Estimated by a model fitted to DFT

Q: What does ML-predicted HSE give for a pair made of a Cd substitutional on Ga and a Ba substitutional on Ga (Cd$_{Ga}$–Ba$_{Ga}$) in GaN?
A: The E$_{b}$ ((Ba$_{Ga}$-Cd$_{Ga}$)$^{0}$ from Ba$_{Ga}^{+1}$ + Cd$_{Ga}^{-1}$, energy released on pairing) is 0.69 eV.

Q: What does ML-HSE give for Ni on Hf's site next to interstitial O in monoclinic HfO2 (P21/c)?
A: The E$_{b}$ (neutral pair from neutral constituents, energy released on pairing) is 1 eV.

Q: What does estimated HSE give for a pair made of a Mg substitutional on Si and an As substitutional on Si (Mg$_{Si}$–As$_{Si}$) in 4H-SiC (#186)?
A: The E$_{b}$ (neutral pair from neutral constituents, energy released on pairing) is 3 eV.

Task: estimate the ML-predicted HSE result for a pair made of an interstitial K atom and a substitutional O atom (K$_{i}$–O$_{Si}$) in Si.
Answer: E$_{b}$ (neutral pair from neutral constituents, energy released on pairing) 1.52 eV